Learned estimates of DFT results for real and hypothetical materials (not simulated directly)

1. VMnZrGa (F-43m): ML-r²SCAN figure of merit ρ0λ 16 ×10⁻¹⁶ Ω m²
2. monoclinic Pd4Sr3Si2 (C2/m): ML-r²SCAN figure of merit ρ0λ 22 ×10⁻¹⁶ Ω m²
3. tetragonal GaCr2MgSr (I4mm): ML-r²SCAN figure of merit ρ0λ 33 ×10⁻¹⁶ Ω m²
4. orthorhombic Np2PdNaS4 (Cmcm): ML-r²SCAN figure of merit ρ0λ 96 ×10⁻¹⁶ Ω m²
5. MgAu8Ge2 (C2/m): ML-r²SCAN figure of merit ρ0λ 16 ×10⁻¹⁶ Ω m²
6. orthorhombic Zr4As (Imma): ML-r²SCAN figure of merit ρ0λ 25 ×10⁻¹⁶ Ω m²
7. rhombohedral GaRhCo2Ca4 (R3m): ML-r²SCAN figure of merit ρ0λ 31 ×10⁻¹⁶ Ω m²
8. orthorhombic InPtY4 (Pban): ML-r²SCAN figure of merit ρ0λ 31 ×10⁻¹⁶ Ω m²
9. Ca3Ag7 (C2/m): ML-r²SCAN figure of merit ρ0λ 17 ×10⁻¹⁶ Ω m²
10. hexagonal IrEr6Sb2 (P-62m): ML-r2SCAN+rVV10 figure of merit ρ0λ 36 ×10⁻¹⁶ Ω m²
11. rhombohedral Ni9TiMg2 (R-3m): ML-r²SCAN figure of merit ρ0λ 14 ×10⁻¹⁶ Ω m²
12. tetragonal Ga2Y5Si (I4/mcm): ML-r²SCAN figure of merit ρ0λ 36 ×10⁻¹⁶ Ω m²
13. Ni2InN (Pbcm): ML-r²SCAN figure of merit ρ0λ 19 ×10⁻¹⁶ Ω m²
14. monoclinic Rh6Fe2GaAl8Er2 (C2/m): ML-r²SCAN figure of merit ρ0λ 29 ×10⁻¹⁶ Ω m²
15. tetragonal V2CaS2 (I4/mmm): ML-r²SCAN figure of merit ρ0λ 27 ×10⁻¹⁶ Ω m²
16. tetragonal Pd2Co (I4/mmm): ML-r²SCAN figure of merit ρ0λ 8 ×10⁻¹⁶ Ω m²
17. tetragonal Pt7Ba2Si (P-4m2): ML-r²SCAN figure of merit ρ0λ 23 ×10⁻¹⁶ Ω m²
18. Y6HgPt5O10 (R-3m): ML-r2SCAN+rVV10 figure of merit ρ0λ 43 ×10⁻¹⁶ Ω m²
19. Ba3Th20P24 (P-3m1): ML-r²SCAN figure of merit ρ0λ 29 ×10⁻¹⁶ Ω m²
20. Sm5Co2B6 (R-3m): ML-r²SCAN figure of merit ρ0λ 42 ×10⁻¹⁶ Ω m²
21. cubic BiBe4Mg (F-43m): ML-r²SCAN figure of merit ρ0λ 11 ×10⁻¹⁶ Ω m²
22. hexagonal Zr28Nb3P7W7C16 (P-6m2): ML-r²SCAN figure of merit ρ0λ 32 ×10⁻¹⁶ Ω m²
23. monoclinic Ni4AuCa5 (C2/m): ML-r²SCAN figure of merit ρ0λ 24 ×10⁻¹⁶ Ω m²
24. orthorhombic Sc5Nb (Cmmm): ML-r²SCAN figure of merit ρ0λ 22 ×10⁻¹⁶ Ω m²
25. La2RuPt3Ge4 (P-4m2): ML-r²SCAN figure of merit ρ0λ 21 ×10⁻¹⁶ Ω m²
26. tetragonal AlCo2Zr5 (I4/mmm): ML-r²SCAN figure of merit ρ0λ 21 ×10⁻¹⁶ Ω m²
27. YAlIn6 (P4/mmm): ML-r²SCAN figure of merit ρ0λ 12 ×10⁻¹⁶ Ω m²
28. monoclinic AuNi2Sc4Ge4 (C2/m): ML-r²SCAN figure of merit ρ0λ 32 ×10⁻¹⁶ Ω m²
29. orthorhombic NiFe2 (Pnma): ML-r²SCAN figure of merit ρ0λ 9 ×10⁻¹⁶ Ω m²
30. orthorhombic Al6Zr5Mg (Immm): ML-r²SCAN figure of merit ρ0λ 19 ×10⁻¹⁶ Ω m²
31. cubic InAg4Y (F-43m): ML-r²SCAN figure of merit ρ0λ 207 ×10⁻¹⁶ Ω m²
32. orthorhombic Si3AgTe5 (Cmmm): ML-r²SCAN figure of merit ρ0λ 47 ×10⁻¹⁶ Ω m²